Surrogate-model predictions (not simulated directly)

With an ML model of the study of adsorption in HSE06+D4 (starting from r2SCAN's structures), we obtain for the (112) surface of NbGa3 [I4/mmm] a fluorine adsorption energy E_ads at the HSE06-D4 level of -1.18 eV. With an ML model of the study of adsorption in HSE06+D4 (starting from r2SCAN+rVV10's structures), we obtain for AsGePt₂S₂(401) [P2₁] a hydrogen adsorption energy E_ads at the HSE06-D4 level of -0.54 eV. Calculations on AsHfSc(001) [P4/nmm] with an ML model of the study of adsorption in HSE06+D4 (starting from r2SCAN's structures) yield a hydrogen adsorption energy E_ads at the HSE06-D4 level of -0.36 eV. With ML-RPBE, we obtain for AlRu₄Sb₃(001) [P4/mmm] a ΔE_CO* (RPBE) of -0.73 eV. Calculations on BaNNi(113) [P4/mmm] with an ML model of the study of adsorption in HSE06+D4 (starting from r2SCAN's structures) yield an energy of adsorption of CO from the D4-corrected HSE06 hybrid functional of -2.03 eV. Calculations on Cu₃Mn₃Zn₂(11-20) [R3m] with ML-DFT-r2SCAN yield a r2SCAN-calculated hydrogen adsorption energy ΔE_H of -0.56 eV. With ML-RPBE, we obtain for the (105) surface of Mn5Pt6Cu [Immm] a ΔE_C (RPBE) of 2.65 eV. With an ML model of the study of adsorption in HSE06+D4 (starting from r2SCAN's structures), we obtain for GeNTi₃(130) [Cmcm] a sulfur adsorption energy E_ads at the HSE06-D4 level of -3.36 eV. Calculations on BiNiZn(111) [F-43m] with ML-RPBE yield a ΔE_H (RPBE) of -0.15 eV. With ML-RPBE, we obtain for the (110) surface of PtGaSn [F-43m] a ΔE_H (RPBE) of 0.05 eV. Calculations on GaPdSr₂(102) [Amm2] with ML-BEEF-vdW, on RPBE's structures yield a BEEF-vdW adsorption energy of HCOO of -3.22 eV. Calculations on the (111) surface of Y2Pt4Ga5 [Fmmm] with ML-DFT-r2SCAN yield a r2SCAN-calculated sulfur adsorption energy ΔE_S of -2.20 eV. With ML-DFT-r2SCAN, we obtain for the (21-30) surface of SmVIn [P-62m] a r2SCAN-calculated oxygen adsorption energy ΔE_O of -2.95 eV. With ML-DFT-r2SCAN, we obtain for AuLa₂Rh₂Si₃(142) [Amm2] a r²SCAN adsorption energy of NH₃ of -1.06 eV. Calculations on Mg₃O₄Sr(001) [Cmmm] with ML-RPBE yield a ΔE_C (RPBE) of 4.49 eV. With ML-RPBE, we obtain for In₂PbS₄(110) [P-1] a ΔE_C (RPBE) of 4.52 eV.